# Estimates from a network trained on simulations (not calculations)

Task: estimate the ML-r2SCAN+rVV10 result for the (10-14) surface of LiNdS2 in #166 (remark: 4f levels left out).
Answer: E_vac − E_VBM 5.30 eV

Task: estimate the ML-r2SCAN+rVV10 with HSE06 band edges result for Sn (100) on a X2 oxyorthosilicate-type Y2SiO5 (−111) substrate.
Answer: Schottky barrier to the conduction band 2.92 eV

Task: estimate the ML-r2SCAN+rVV10 result for Er4MgTl7Hg2Ir in P-6m2.
Answer: G 22.9 GPa

Q: What does ML-r²SCAN give for InPtSn in #62?
A: The estimated band gap is 0.00 eV.

Q: What does an ML model of a learned potential give for melt-quenched amorphous SiTiScOxNy (Si:Ti:Sc = 84:8:8, O:N = 78:22)?
A: The mass density is 2.57 g cm⁻³.

Q: What does ML-r2SCAN with HSE06's shift give for melt-quenched amorphous SiYOxNy (Si:Y = 79:21, O:N = 45:55) (remark: a learned potential made the glass; this method failed a lab check)?
A: The estimated Tauc gap energy ET is 4.64 eV.

Task: estimate the ML-r2SCAN+rVV10 result for Sn3Se2S in #164.
Answer: ΔHf -0.44 eV atom⁻¹

Task: estimate the ML-PBEsol result for Pd5Hg2C3 in #166.
Answer: estimated band gap 0.00 eV

Task: estimate the ML-r2SCAN+rVV10 result for S5PTe4 in Imm2.
Answer: Drude plasma frequency 2.90 eV

Q: What does ML-r²SCAN give for Ba6Ni4V6O25 in #2?
A: The estimated band gap is 2.37 eV.

Task: estimate the ML-r²SCAN result for a neutral Ga vacancy in Ga3AlSe4 in P3m1 (Ga-rich).
Answer: E_form 2.35 eV

Q: What does ML-r2SCAN+rVV10 give for a bilayer of HgSb2Se4 (remark: this method failed a lab check)?
A: The work of adhesion (Wad) is 0.345 J m⁻².